Estimates for ideal, clean interfaces

film of RhTe(10-10) [P63/mmc] on YSi2(10-10) [P6/mmm]
functional: ML-estimated r2SCAN+rVV10
work of separation per unit area: 1.63 J/m^2

film of Zr2Si(001) [I4/mcm] on SiC2N4(100) [Pn-3m]
functional: ML-estimated r2SCAN+rVV10
remark: this method failed a lab check: work of separation
work of separation per unit area: 2.66 J/m^2

I41/amd YSi2(001) on P63/mmc PtSn(10-10)
functional: ML-estimated r2SCAN+rVV10
work of separation per unit area: 1.73 J/m^2

I-42d CuPN2(100) on Fm-3m Cs2TeBr6(111)
functional: ML-estimated r2SCAN+rVV10
work of separation per unit area: 0.46 J/m^2